Machine-learning estimates, not calculations

AlN, Sn on the Al site complexed with O on the N site (SnAl–ON) by ML-HSE06 hybrid DFT → association energy for neutral pair from neutral constituents (positive if bound) 2.97 eV
diamond cubic Si (Fd-3m), interstitial Na next to interstitial Na by estimated HSE06 hybrid DFT → association energy for Na_i⁺ + Na_i⁺ + 2 e⁻ ⇌ (Na_i-Na_i)⁰ (positive if bound) -0.03 eV
baddeleyite-type HfO2, interstitial O complexed with Al on the Hf site (O_i–Al_Hf) by estimated HSE06 hybrid DFT → association energy for EF = Ev + Eg/2 (positive if bound) 0.03 eV
monoclinic ZrO2 (P21/c), Ga on Zr's site next to interstitial Li by ML-HSE06 hybrid DFT → association energy for Ga_Zr⁻ + Li_i⁻ ⇌ (Ga_Zr-Li_i)²⁻ (positive if bound) 0.75 eV